ML-r2SCAN+rVV10 shifted to the HSE06 gap predicts that monoclinic C₁₄H₉Br₂NO (P2₁) has a direct absorption onset at α = 10 μm⁻¹ of 3.88 eV. ML-GW (G0W0 from r2SCAN) predicts that NiGeF6 (R-3) has an estimated lowest direct bandgap of 7.60 eV. ML-r2SCAN predicts that orthorhombic ZnCdS₂ (Pmc2₁) has a total intensity of the IR-active modes of 1110 km/mol. ML-r2SCAN shifted to the HSE06 gap predicts that Mg2La4Sn5O18 (R-3m) has an ordinary index n_o at 589 nm (E ⊥ c) of 2.00.